Estimates, from a fitted model

# ML-estimated incompressibility [GPa]; ML-estimated thermal conductivity λ [W/(cm K)]
Mg0.68Fe0.32O, 159 0.083
RbY2GeI3, 23.2 0.0071
Ca0.1Sm1.9CoO4, 149 0.0229
B5Pd3, 226 0.331
Ta2SnC, 205 0.308
Ti2AlC0.3N0.7, 166 0.258
Hf6Co7O4, 207 0.103
C4GeAu4, 84 0.106
K3FeCl5, 20.0 0.0116
Na(CuGa3)4, 77 0.370
Sb3PtI, 44.7 0.0133
Al2Ti3C, 131 0.234
Zr0.16Ta0.84, 172 0.236
Zr3Si0.7Ge0.3C2, 166 0.238
Cu4I6O, 24.2 0.0082
NaC3, 38.9 0.142
Nb4Cr3O12, 165 0.0290
NaMn0.2Sn1.8O4, 127 0.0406
Ti2AsC, 177 0.181
CeN2, 175 0.109
KB3O5, 35.6 0.0387
CaGa5 (P6/mmm, hexagonal), 59 0.233
As4H4NClO6, 25.0 0.0142
Zr2N3 (I-43d, cubic), 221 0.072
NbH4C3N2F6, 12.8 0.0199
Ti0.81W0.19, 124 0.144
GdAl2O4, 175 0.064
Al4PbC4, 144 0.090
InH3Cl2O8, 20.9 0.0130
LiP(SiO3)2, 59 0.0336
In2PBr9, 11.2 0.0056
Mn2.43Fe0.47Ca0.12In0.594Al1.386Si3Se12, 39.3 0.0126